Estimates for ideal, clean interfaces

ML-r2SCAN+rVV10 run on film of HfH2(112) [I4/mmm] on Ta2AlC(0001) [P63/mmc] finished: work of separation W_sep = 3.02 J m⁻²
ML-r2SCAN+rVV10 run on film of LiC(101) [Immm] on MgBr2(0001) [P-3m1] finished: work of separation W_sep = 0.24 J m⁻²